Properties predicted by machine learning for possibly hypothetical materials (not first-principles results).

GaSb/In0.25Al0.375Ga0.375Sb on InP(001) was studied in ML-HSE06 with spin–orbit coupling (remark: this method failed a lab check), where its VBO (GaSb − In0.25Al0.375Ga0.375Sb) equals 0.08 eV.